| crystal | symmetry | case | functional | remark | result |
|---|---|---|---|---|---|
| ordered ZnSe0.5S0.5 | Pna2_1 | - | ML-r2SCAN+rVV10 | - | shear modulus 32 GPa |
| In | I4/mmm | dilute Si solute | ML-DFT-r2SCAN | - | heat of solution from its element 1.2 eV |
| Os(0001) bonded to TaC(001) | - | - | ML-r2SCAN+rVV10 | this method failed a lab check | work of separation 3.8 J/m² |
| AlZn2SiPSe4 | C222 | - | ML-r2SCAN+rVV10 | - | bulk modulus 58 GPa |
| In0.125Ga0.875As/ZnS on GaAs0.4375Sb0.5625(110) | - | - | ML-HSE06 with spin–orbit coupling | this method failed a lab check | electron barrier from the first layer into the second 0.4 eV |
| Pd7Cu8AlSr6 | R-3m | - | ML-r2SCAN+rVV10 | - | shear modulus 29 GPa |
| GdSO5H | P2_1/c | neutral vacant O site, O-rich | ML-DFT-r2SCAN | - | formation energy 2.8 eV |
| amorphous SiO2–TeO2 (97 mol% SiO2, 3 mol% TeO2) | - | - | ML-DFT-r2SCAN | a learned potential made the glass | static dielectric constant 3.8 |
| TiNi3 contact to InGaP2(110) | - | - | ML-DFT-r2SCAN | - | interface energy 0.8 J/m² |
| Zn2BeMgS4 | I-4 | (001) face | ML-DFT-r2SCAN | - | surface energy 0.8 J/m2 |
| CrMg2O4 | Fd-3m | (111) face | ML-RPBE | - | adsorption energy of N by RPBE 1.4 eV |
| RaB4O7 | Pnma | (101) face, from the bulk band edges | ML-DFT-r2SCAN | - | ionization potential 6.3 eV |
| amorphous (ZrO2)0.795(Bi2O3)0.205 | - | - | ML-r2SCAN with HSE06's shift | a learned potential made the glass; this method failed a lab check | estimated Tauc gap 3.8 eV |
| In2ZnTe2S2 | I-4 | - | ML-r2SCAN+rVV10 | without LO-TO splitting | highest zone-center phonon 296 cm-1 |
| Ba5MnAg2O | Cmc21 | - | ML-DFT-r2SCAN | - | plasma frequency 1.3 eV |
| amorphous Si92Al8 oxide | - | - | ML-DFT-r2SCAN | a learned potential made the glass | formation energy -2.9 eV/atom |
| Au2InGaO6 | C2/c | (10-1) surface, from the bulk band edges | ML-DFT-HSE06 | - | ionization potential 7.8 eV |
| AcBN2 | P-1 | - | ML-DFT-r2SCAN | - | hole mass 1.7 m_e |
| Al4Mo2Zr | I4/mmm | (001) face | ML-DFT-r2SCAN | - | work function 3.9 eV |
| Cu4FeO5 | I4/m | - | ML-r2SCAN+U | - | bulk modulus 164 GPa |
| amorphous SiO2/HfO2 with an oxide layer of 75% Cs and 25% Mg | - | - | ML-DFT-r2SCAN | a learned potential made the glass; this method failed a lab check; the HfO2 is largely crystalline | threshold shift -1.87 V |
| CaS(100) [Fm-3m] grown on CuGaS2(110) [I-42d] | - | - | ML-r2SCAN+rVV10 with HSE06 band edges | - | valence offset (film less substrate) -1.0 eV |
| P63mc AlN(10-10) on R-3m Sr3V2O8(01-12), fit 2 | - | - | ML-r2SCAN+rVV10 with HSE06 band edges | - | valence offset (film less substrate) 1.8 eV |
| AlScLa2S6 | P2_1/c | (10-1) face, from the bulk band edges | ML-DFT-HSE06 | - | ionization potential 6.4 eV |